Machine-learning estimates, not calculations

Task: estimate the ML-HSE06 result for the Cuᵢ–Oᵢ pair in monoclinic hafnium oxide.
Answer: binding energy (positive if they attract) (between neutral defects) 3.91 eV